Neural-network predictions for real and hypothetical materials (not calculations):

compound; space group; system; method; remark; ionisation energy [eV]
K3LiP2O7; C2221; (001) surface, from the bulk band edges; ML-HSE; -; 6.42
LuO9P3; P2_1/m, no. 11; (001) facet, from the bulk band edges; ML-r²SCAN; -; 7.69
AlCa3P4Rb3; P6_3mc, no. 186; (11-20) facet, from the bulk band edges; ML-HSE; -; 2.38
S2Si; Ibam, no. 72; (110) facet, from the bulk band edges; ML-r2SCAN+rVV10; -; 6.38
Cd2SSe; I-42d, no. 122; (211) facet, from the bulk band edges; ML-r²SCAN; -; 6.14
BaZnTe2O7; Ama2; (100) surface, from the bulk band edges; ML-HSE; -; 6.28
BaC2; C2/m; (31-1) surface, from the bulk band edges; ML-r²SCAN; -; 4.71
MgSe4SnZn2; I-42m, no. 121; (101) facet, from the bulk band edges; ML-r2SCAN+rVV10; -; 5.07
GeO2Zn; Pna2_1, no. 33; (010) facet, from the bulk band edges; ML-r²SCAN; -; 5.87
Cl4FH3K8; R-3m, no. 166; (0001) facet, from the bulk band edges; ML-HSE; -; 5.71
CuLu3Se7Si; P6_3, no. 173; (11-20) facet, from the bulk band edges; ML-r2SCAN+rVV10; -; 4.78
Ga2SiO5; P-1; (100) surface, from the bulk band edges; ML-HSE; -; 9.27
Br3KSr; Pnma, no. 62; (010) facet, from the bulk band edges; ML-r2SCAN+rVV10; -; 6.57
B6BiGaO18Sr6; R-3, no. 148; (10-11) facet, from the bulk band edges; ML-r²SCAN; -; 6.13
Ba2AgBi; Fm-3m; (311) surface, from the bulk band edges; ML-r2SCAN+rVV10; -; 2.69
Ca3SrTe4; P3, no. 143; (0001) facet, from the bulk band edges; ML-r²SCAN; -; 4.24
In2S4Zn; Fd-3m, no. 227; (310) facet, from the bulk band edges; ML-r²SCAN; -; 6.82
CoGePo; Pbca; (110) surface, from the bulk band edges; ML-r²SCAN; -; 4.69
CuTiO3; R3c; (11-20) surface, from the bulk band edges; ML-HSE; -; 7.62
In6MgO12W; P-1, no. 2; (1-12) facet, from the bulk band edges; ML-r2SCAN+U; -; 4.95
Er2Se4Zn; Fd-3m, no. 227; (111) facet, from the bulk band edges; ML-HSE; 4f levels left out; 4.95
HgYZn3GaO7; P1; (001) surface, from the bulk band edges; ML-HSE; -; 7.07
CuHfNiO4; Pc, no. 7; (100) facet, from the bulk band edges; ML-HSE; -; 6.77
C12H8CuN5S2; P-1, no. 2; (001) facet, from the bulk band edges; ML-HSE; -; 5.47